Estimates from a network trained on simulations for real and hypothetical materials (not calculations):

ML-r2SCAN+rVV10 run on P4/mbm Ta3B2(100) on P212121 BaGeO3(001) finished: dipole potential step across the interface = 2.39 eV
ML-r2SCAN+rVV10 run on lithium selenide (110)/cadmium telluride (110) junction finished: dipole potential step across the interface = -0.58 eV
ML-r2SCAN+rVV10 run on F-43m GaP(100) on Pnma BaCO3(101) finished: dipole potential step across the interface = 2.18 eV
ML-r2SCAN+rVV10 run on thallium bromide (110)/magnesium heptaboride (010) junction finished: dipole potential step across the interface = 0.38 eV
ML-r2SCAN+rVV10 run on InGa₃N₄(010) [wurtzite (11-20)]/barium tungstate (001) junction finished: dipole potential step across the interface = 0.78 eV
ML-r2SCAN+rVV10 run on Pnnm CaCl2(010) on Ia-3d Y3Al5O12(100) finished: dipole potential step across the interface = 1.45 eV
ML-r2SCAN+rVV10 run on niobium phosphide (103)/Ba₂ZnN₂(001) junction finished: dipole potential step across the interface = 3.49 eV
ML-r2SCAN+rVV10 run on scandium oxysulfide (0001)/silicon carbide (110) (F4̄3m) junction, fit 2 finished: dipole potential step across the interface = -1.36 eV
ML-r2SCAN+rVV10 run on P63/mmc MnTe(10-12) on I41/amd HfSiO4(100) finished: dipole potential step across the interface = 0.25 eV
ML-r2SCAN+rVV10 run on I-42d AgAlS2(101) on Fd-3m Ge(111), fit 2 finished: dipole potential step across the interface = 0.28 eV
ML-r2SCAN+rVV10 run on Rb₂Se₃(010)/BST50(110) [perovskite (100)] junction finished: dipole potential step across the interface = -1.71 eV
ML-r2SCAN+rVV10 run on R-3c TeO3(01-12) on P63/mmc MoSe2(0001) finished: dipole potential step across the interface = 2.97 eV
ML-r2SCAN+rVV10 run on potassium magnesium fluoride (110)/aluminum phosphide (110) junction finished: dipole potential step across the interface = -1.81 eV
ML-r2SCAN+rVV10 run on copper monotelluride (001)/boron subarsenide (011̄2) junction finished: dipole potential step across the interface = -0.04 eV
ML-r2SCAN+rVV10 run on platinum dioxide (010)/strontium fluoride (111) junction, fit 3 finished: dipole potential step across the interface = 1.99 eV
ML-r2SCAN+rVV10 run on hexagonal carbon(0001)/potassium bromide (110) junction finished: dipole potential step across the interface = -0.05 eV